Estimates, from a fitted model

Columns: ML-estimated Debye temperature [K]; ML-estimated total thermal conductivity [W/(m K)]; ML-estimated formation enthalpy [eV/atom]; ML-estimated Young modulus [gigapascals]
MgPd0.75Ni0.5Sb: 296 31.3 -0.58 107
La3MoO7: 389 1.56 -3.29 135
Ni<sub>0.14</sub>Ru<sub>0.86</sub>: 516 70 0.02 417
Ta<sub>15</sub>Ir<sub>2</sub>Te<sub>15</sub>: 171 1.85 -0.38 69
Hg1.71Bi0.29Ni: 181 21.2 -0.04 87
K<sub>2</sub>Zn<sub>3</sub>Pd<sub>16</sub>Se<sub>10</sub>S<sub>3</sub>: 209 2.64 -0.47 77
BiCu2: 220 37.4 0.07 88
Co<sub>2</sub>CdGe<sub>2</sub> [P-3m1]: 360 33.6 -0.12 168
GeIrTm: 291 8.6 -0.99 181
AlSiRh: 443 16.3 -0.75 199
LaTeYS<sub>2</sub>: 230 1.71 -2.21 67
Na<sub>2</sub>Cr<sub>3</sub>As<sub>3</sub> [P-6m2]: 245 4.51 -0.38 60
Er<sub>7</sub>Mn<sub>2</sub>Te<sub>2</sub>: 191 1.17 -0.64 85
Dy1.9Ce0.1Al: 221 1.84 -0.37 74
SmZn<sub>2</sub>As<sub>2</sub>: 284 2.73 -0.78 101
Eu3Ge2As4 [P21/c]: 230 1.91 -0.95 74
Ta<sub>2</sub>V<sub>3.4</sub>Si<sub>0.6</sub>: 371 10.7 -0.25 239
Fe2.92Si1.02Te1.9S0.1: 239 4.20 -0.22 72
Nb<sub>3</sub>NiGe<sub>2</sub>C: 427 10.8 -0.55 260
Mo<sub>0.01</sub>W<sub>0.99</sub>: 387 144 -0.02 401
CaGa<sub>13</sub>: 264 26.4 -0.16 72
BeP [Pbca]: 725 15.6 -0.43 198
Nb0.15Zr0.85: 240 13.4 -0.03 89
Ca<sub>3</sub>CdPtO<sub>6</sub>: 407 1.74 -2.29 149